orthorhombic H₁₇C₁₇BrN₆O₄ [P2₁2₁2₁, No. 19] by ML-r2SCAN+rVV10 -> effective mass of holes 11.0 mₑ
triclinic BeSb₃Kr₂F₂₁ [P-1, No. 2] by ML-r2SCAN+rVV10 -> effective mass of holes 35 mₑ
triclinic CsAgGeF₄ [P1, No. 1] by ML-r²SCAN -> effective mass of holes 2.93 mₑ
tetragonal BaCa₃S₄ [P4/mmm, No. 123] by ML-r2SCAN+rVV10 -> effective mass of holes 0.85 mₑ
monoclinic CaAgScTe₃ [P2₁/m, No. 11] by ML-r2SCAN+rVV10 -> effective mass of holes 0.45 mₑ
monoclinic Rb₃NiO₃ [P2/m, No. 10] by ML-r²SCAN -> effective mass of holes 20.0 mₑ
hexagonal TlLaSe₂ [P6₃/mmc, No. 194] by ML-r²SCAN -> effective mass of holes 0.37 mₑ
monoclinic Rb₃SiS₃ [C2/m, No. 12] by ML-r2SCAN+rVV10 -> effective mass of holes 1.79 mₑ